PbNi₂SnO₆ (#7) by ML-GW (G0W0 from r²SCAN) → predicted VBM–CBM gap 0.99 eV